| formula | space group | functional | magnetic moment per atom [μ_B/atom] |
|---|---|---|---|
| Ti3ZnCN | P-3m1 | ML-DFT-LDA | 0.000 |
| SnSb2Xe4F20 | I-4, tetragonal | ML-r2SCAN+U+rVV10 | 0.000 |
| Rb3Ce2BiS6 | C2/m | ML-r2SCAN+rVV10 | 0.106 |
| Ti4Pd4Cu | I4/mmm, tetragonal | ML-r2SCAN meta-GGA | 0.001 |